Estimated by a model fitted to DFT

[surrogate HSE06] zinc-blende CdTe, I-on-Te substitution next to the Si_Cd substitutional defect (remark: shallow levels aren't counted): transition level for +3/+1 relative to the VBM = 0.69 eV
[ML-estimated HSE06] rutile GeO2, carbon atom at an interstitial site beside substitutional oxygen on the germanium sublattice (remark: shallow levels aren't counted): (+2/+1) level measured from the valence band maximum = 2.23 eV
[ML-HSE06] α-Al2O3, Zn at a site normally held by Al and interstitial C side by side (remark: shallow levels aren't counted): +3/+1 thermodynamic level (from VBM) = 2.69 eV
[ML-HSE06] 2H-WS2 (P63/mmc), As on S's site next to Hf on W's site (remark: shallow levels aren't counted): energy of the -2/-3 transition above the valence band top = 1.38 eV
[ML-estimated HSE06] wurtzite GaN, F on N's site next to Ta on Ga's site (remark: shallow levels aren't counted): transition level above valence band (+4/+2) = 1.36 eV
[ML-HSE06] wurtzite BeO, nearest-neighbour pair of one Ta atom in place of a host Be atom and substitutional B on the Be site (remark: shallow levels aren't counted): position of the -3/-4 level above the VBM = 8.73 eV
[surrogate HSE06] Hf0.5Zr0.5O2 in hafnia's polar orthorhombic form, with Hf and Zr in alternate (001) planes, P at a site normally held by Hf with substitutional Be on the Zr site as its nearest neighbour (remark: shallow levels aren't counted): E(-3/-5) − E_VBM = 5.26 eV
[surrogate HSE06] zircon, ZrSiO4, nearest-neighbor pair of substitutional Mo on the Si sublattice and C at a Zr site (remark: shallow levels aren't counted): +1/0 level relative to the VBM = 3.52 eV
[estimated HSE06] monoclinic HfO2, nearest-neighbour pair of interstitial Cr and the Fe interstitial (remark: shallow levels aren't counted): +6/+5 level, VBM-referenced = 1.31 eV
[ML-estimated HSE06] bulk hexagonal BN, Lu_B-O_N complex (remark: shallow levels aren't counted): +1/0 level relative to the VBM = 3.7 eV
[ML-predicted HSE06] rutile SnO2, Cu on the Sn site paired with interstitial Li (remark: shallow levels aren't counted): transition level above valence band (0/-1) = 1.05 eV
[ML-estimated HSE06] cubic Y2O3, one W atom in place of a host Y atom with the Ti_Y substitutional defect as its nearest neighbour (remark: shallow levels aren't counted): +1/0 thermodynamic level (from VBM) = 4.34 eV
[ML-estimated HSE06] α-quartz SiO2 (P3221), Al occupying one Si site paired with substitutional Lu on the Si site at nearest-neighbour distance (remark: shallow levels aren't counted): +1/0 thermodynamic level (from VBM) = 0.76 eV
[surrogate HSE06] bulk 2H-MoS2, complex of one Sc atom in place of a host Mo atom and the Cl-on-S substitution at nearest-neighbour separation (remark: shallow levels aren't counted): 0/-1 charge-state transition energy above the VBM = 0.17 eV
[estimated HSE06] orthorhombic Si2N2O, S_O-Cl_i pair (remark: shallow levels aren't counted): transition level for 0/-1 relative to the VBM = 2.72 eV
[ML-HSE06] wurtzite ZnO, complex of a vacant Zn site and one La atom in place of a host Zn atom at nearest-neighbour separation (remark: shallow levels aren't counted): ε(0/-1) referenced to the valence band edge = 0.78 eV